Estimates, from a fitted model

ML-estimated highest optical phonon frequency [cm⁻¹]
Ba0.33Ni0.67O = 622
LaYbCd2Sn2S9 = 361
YbGa3B4O12 = 1339
LiFe2O3 (P-3m1) = 587
AgH2P3O9 = 2268
RbNaSb2Pd = 235
Mn2.85Zn0.15Si2Te6 = 474
GdTeBr = 188
Li3Mn2In3O10 = 651
Ca2NaReO6 = 821
Ag3VO8 = 822
CrGe2 = 268
LiTiFe3Bi3S8 = 378
Rb5InS4 = 279
Sr3Mn3Ru3SeO15 = 796
Cu2YPO6 = 1165